- Ca₂Ag₄PtSi₃ (P4̄m2): ML-r2SCAN product of resistivity and electron mean free path along the most favourable axis 11.0 ×10⁻¹⁶ Ω m²